Machine-learning estimates, not calculations

We ran ML-estimated DFT-HSE06 on a Ge–H defect pair (Ge_In–H_i) in indium monophosphide and found that its binding energy for (Ge_In-H_i)^+2 from Ge_In^+1 + H_i^+1 (energy cost of separating the pair) is -0.19 eV.